# Neural-network predictions for materials that may not exist (not calculations)

According to ML-r2SCAN, Zr$_5$Fe$_2$Au (space group I4/mcm, No. 140) has a ħω_p of 2.23 eV.
According to ML-r2SCAN, HfNiPtAl (space group F-43m) has a ħω_p of 4.81 eV.
According to ML-r2SCAN, Hf$_2$Cu$_2$Si (space group C2/c, No. 15) has a ħω_p of 3.09 eV.
According to ML-r2SCAN, Ti3Mo3B4 (space group Amm2) has a ħω_p of 3.81 eV.
According to ML-r2SCAN, SrGe$_4$Zn$_2$Al (space group R$\bar{3}$m, No. 166) has a ħω_p of 4.16 eV.
At the ML-r2SCAN+rVV10 level, Mn$_2$Al$_{10}$Ru$_2$N$_3$ (space group R$\bar{3}$m, No. 166) shows a ħω_p of 2.58 eV.
At the ML-r2SCAN level, NbRuAu2 (space group P4/mmm) shows a ħω_p of 5.28 eV.
According to ML-r2SCAN, BaSr$_2$Zn$_6$ (space group P6/mmm, No. 191) has a ħω_p of 4.67 eV.
At the ML-r2SCAN level, Y3Co2Ni7 (space group R-3m) shows a ħω_p of 2.50 eV.
At the ML-r2SCAN level, MnMoRhGa (space group F-43m) shows a ħω_p of 3.48 eV.
At the ML-r2SCAN level, RuNiTb$_4$ (space group P2/m, No. 10) shows a ħω_p of 2.64 eV.
According to ML-r2SCAN+rVV10, Ti$_2$STe$_2$ (space group R$\bar{3}$m, No. 166) has a ħω_p of 2.58 eV.
According to ML-r2SCAN, Y6CdTl5 (space group Cmmm) has a ħω_p of 3.14 eV.
According to ML-r2SCAN, MoZn$_{13}$ (space group C2/m, No. 12) has a ħω_p of 3.86 eV.
According to ML-r2SCAN, Sc4Mo2C3S3 (space group C2/c) has a ħω_p of 1.02 eV.
At the ML-r2SCAN level, ScNiGa (space group Pnma, No. 62) shows a ħω_p of 3.76 eV.
At the ML-r2SCAN level, Ti$_2$PtCu (space group Cmcm, No. 63) shows a ħω_p of 2.92 eV.
According to ML-r2SCAN, Sr$_3$Mn$_4$ZnCu$_9$P$_6$ (space group P$\bar{1}$, No. 2) has a ħω_p of 1.65 eV.
According to ML-r2SCAN, La3Ga2Si3 (space group Cmcm) has a ħω_p of 2.54 eV.
According to ML-r2SCAN, Cr$_2$Cu$_{15}$Ni$_{15}$Sn$_8$ (space group R$\bar{3}$m, No. 166) has a ħω_p of 3.45 eV.
At the ML-r2SCAN level, Ba$_6$AlZn$_9$Au$_2$ (space group R3m, No. 160) shows a ħω_p of 2.66 eV.
At the ML-r2SCAN level, Na$_2$Y$_3$Ta$_2$N$_7$ (space group I4/mmm, No. 139) shows a ħω_p of 1.03 eV.
According to ML-r2SCAN, TaMnFe (space group Imma, No. 74) has a ħω_p of 3.14 eV.
At the ML-r2SCAN level, ordered Sc$_2$Cu$_3$Si$_{0.6}$Sn$_{0.4}$ (space group Cm, No. 8) shows a ħω_p of 2.28 eV.
According to ML-r2SCAN, Ni$_6$CdGa (space group P4/mmm, No. 123) has a ħω_p of 4.71 eV.
According to ML-r2SCAN, AlGa2MoRu2Pt (space group P63/m) has a ħω_p of 2.98 eV.
According to ML-r2SCAN, Sc$_8$CAs$_3$Co$_4$ (space group R$\bar{3}$m, No. 166) has a ħω_p of 1.71 eV.
At the ML-r2SCAN level, La2Fe8CoCu3As5 (space group R-3m) shows a ħω_p of 2.34 eV.
At the ML-r2SCAN level, FeN (space group F$\bar{4}$3m, No. 216) shows a ħω_p of 2.96 eV.
According to ML-r2SCAN, Mg4ScTi3 (space group Cm) has a ħω_p of 2.00 eV.
According to ML-r2SCAN, O$_5$SiAl$_4$ (space group P4/mmm, No. 123) has a ħω_p of 4.94 eV.
According to ML-r2SCAN, from the Fermi surface, As5Sb6 (space group R-3m) has an average Drude plasma frequency of 3.82 eV.